Machine-learning estimates, not calculations

Q: What does ML-r2SCAN+rVV10 give for an Al(111)/OsO$_2$(110) (rutile structure) stack (remark: this method has passed no lab check, and failed one on pairs that react)?
A: The interfacial cleavage energy is 2.8 J m-2.

Q: What does ML-r2SCAN+rVV10 give for Al(110) grown on CaGe$_2$O$_5$(100) (remark: this method failed a lab check: work of separation)?
A: The work of separation (WoS) is 1.9 J m-2.